Estimates for ideal, clean interfaces

According to ML-estimated r²SCAN+rVV10, Cs$_{2}$S$_{3}$(010) [Cmc2$_{1}$] grown on BaTiO$_{3}$(100) [P4mm] has a work per unit area to separate the interface into two free surfaces of 0.69 J/m².

According to ML-estimated r²SCAN+rVV10, Co$_{2}$MnSi(110) [Fm$\bar{3}$m] grown on NaLuS$_{2}$(10$\bar{1}$4) [R$\bar{3}$m] (remark: this method failed a lab check: work of separation) has a work per unit area to separate the interface into two free surfaces of 1 J/m².

According to ML-estimated r²SCAN+rVV10, NbIr(101) [P4/mmm] grown on SmRh(100) [Pm$\bar{3}$m] has a work per unit area to separate the interface into two free surfaces of 4.17 J/m².

According to ML-estimated r²SCAN+rVV10, Fd-3m Ti2C(110) on Fm-3m GeTe(100) (remark: this method failed a lab check: work of separation) has a work per unit area to separate the interface into two free surfaces of 3.79 J/m².

According to ML-estimated r²SCAN+rVV10, AgMg(110) on LaB6(111) (calcium hexaboride structure) (remark: this method has passed no lab check, and failed one on pairs that react) has a reversible work per unit area to separate the interface into two free surfaces of 1.54 J/m².

According to ML-estimated r²SCAN+rVV10, ZrTe(10$\bar{1}$1) [P$\bar{6}$m2] grown on Y$_{2}$Si$_{2}$O$_{7}$(010) [C2/m] (remark: this method failed a lab check: work of separation) has a work per unit area to separate the interface into two free surfaces of 1.32 J/m².

At the ML-estimated r²SCAN+rVV10 level, Pnma TiB(001) on Im-3m Li(100) shows a work per unit area to separate the interface into two free surfaces of 2.47 J/m².

At the ML-estimated r²SCAN+rVV10 level, Tc(0001) [P6$_{3}$/mmc] grown on Bi$_{2}$Se$_{3}$(0001) [R$\bar{3}$m] (remark: this method failed a lab check: work of separation) shows a work per unit area to separate the interface into two free surfaces of 2.02 J/m².